We used a machine-learned model to estimate what the named method would give for every value below; these are not calculations or measurements. Some random noise has been added.

For reference, the ML-HSE06 complex binding energy (sum of the two neutral formation energies minus that of the neutral pair) for the nearest-neighbour pair of an interstitial B atom and the S interstitial in germanium is 1.5 eV.
Turning to Zr at an interstitial site trapped by a complex of one vacancy and four Al on adjoining lattice sites in Si (Fd-3m), the ML-HSE06 sequential binding energy (energy with which the preformed neutral cluster holds one further neutral interstitial) amounts to 1.5 eV.
The ML-HSE06 prediction for the pair binding energy of the H-on-Si substitution in the first coordination shell of one Na atom in an interstitial position in Si (remark: all defects neutral) is 2.31 eV.
We consider La at a site normally held by Si adjacent to substitutional In on the Si site in SiGe, for which the ML-HSE06 neutral-pair binding energy (positive when the pair is more stable than its separate neutral parts) is 0.47 eV.
When the first-neighbour pair formed by one Zr atom in place of a host Ge atom and substitutional Sr in germanium is treated with ML-HSE06, the neutral-state binding energy is about 2.3 eV.
For silicon containing the Pd-on-Si substitution and a single vacancy as nearest neighbours, ML-HSE06 gives the pair stabilization energy (energy saved by combining two neutral defects into a neutral complex) as 2.75 eV.
Question: For Na substituting for Ge adjacent to one Ni atom in an interstitial position in SiGe, ordered as zinc blende (the real alloy is random), what is the neutral complex binding energy in ML-HSE06? Answer: 2.5 eV.
With exchange and correlation described by ML-HSE06, the interstitial trapping energy for a single vanadium interstitial attached to a vacancy with one Si on neighbouring lattice sites in Ge (remark: all defects neutral) is 4.4 eV.
Based on ML-HSE06, the neutral-pair binding energy for a complex of the C_Si substitutional defect and the Br-on-Si substitution at nearest-neighbour separation in Si (Fd-3m) is estimated at 0.99 eV.
ML-HSE06 predicts the total binding energy for a cluster of one Ga and two N substituted next to a vacancy in Ge (remark: all defects neutral) to be 3.85 eV.
